formula  space group  functional  surface energy [J/m2]
(120)-oriented K<sub>2</sub>CdTe<sub>2</sub> surface  No. 72  ML-r2SCAN meta-GGA  0.21